Rough figures, taken from calculations and perturbed at random.

If approximate r²SCAN with HSE06 band edges is used for ZnSe(001) with a CoSn2 overlayer (remark: this method failed its lab check), the resulting n-type Schottky barrier is 1.23 eV.
Question: For the Bi(0001)/AlF3(01−12) interface, what is the n-type Schottky barrier in approximate r²SCAN+rVV10 with HSE06 band edges? Answer: 1.33 eV.
At the approximate r²SCAN+rVV10 with HSE06 band edges level, the n-type Schottky barrier for a tetragonal TiAl(001)/zircon-type HfSiO4(100) Schottky contact (remark: this method failed a lab check: a barrier's change between two metals on one substrate) is 1.73 eV.
Going by approximate r²SCAN with HSE06 band edges, the n-type Schottky barrier for β-Ga2O3(001) with an Yb overlayer (remark: this method failed its lab check) should be -0.10 eV.
Note that the approximate r²SCAN+rVV10 with HSE06 band edges n-type Schottky barrier for a hexagonal Ru(10-10)/tetragonal TlInSe2(110) Schottky contact (remark: this method failed a lab check: a barrier's change between two metals on one substrate) is about -0.20 eV.
For N-terminated diamond(111) with a WB2 overlayer (remark: this method failed its lab check), the n-type Schottky barrier expected from approximate r²SCAN with HSE06 band edges is 2.76 eV.
In approximate r²SCAN with HSE06 band edges, the n-type Schottky barrier associated with Nb4N5 on BeTe(110) (remark: this method failed its lab check) is 1.88 eV.
The n-type Schottky barrier obtained with approximate r²SCAN+rVV10 with HSE06 band edges for the In(101)/MgTiO3(0001) interface is 2.21 eV.
For 3C-SiC(001) with an YAs overlayer (remark: this method failed its lab check), the n-type Schottky barrier at the approximate r²SCAN with HSE06 band edges level of theory is about 0.82 eV.
For a system consisting of a hexagonal Dy(10-10)/HfO2(010) (Pbca) Schottky contact (remark: this method failed a lab check: a barrier's change between two metals on one substrate; 4f levels left out), the approximate r²SCAN+rVV10 with HSE06 band edges n-type Schottky barrier is 1.46 eV.
Estimated n-type Schottky barrier for a face-centered cubic Pb(110)/orthorhombic ZnSiN2(010) Schottky contact (remark: this method failed a lab check: a barrier's change between two metals on one substrate) (approximate r²SCAN+rVV10 with HSE06 band edges): about 2.51 eV.
Q: What is the approximate r²SCAN+rVV10 with HSE06 band edges n-type Schottky barrier for a trigonal Ni2In3(01-11)/cubic SrTiO3(110) Schottky contact (remark: this method failed a lab check: a barrier's change between two metals on one substrate)? A: about 0.38 eV.
If you need the n-type Schottky barrier for InP(001) with a TaIr overlayer (remark: this method failed its lab check), approximate r²SCAN with HSE06 band edges gives about 0.22 eV.
The table lists the approximate r²SCAN with HSE06 band edges n-type Schottky barrier for β-Ga2O3(100) with a Pd5In3 overlayer (remark: this method failed its lab check) as about 0.1 eV.
We report the approximate r²SCAN with HSE06 band edges n-type Schottky barrier for LaIr5 on ZnS(001) (remark: this method failed its lab check) as about 1.36 eV.
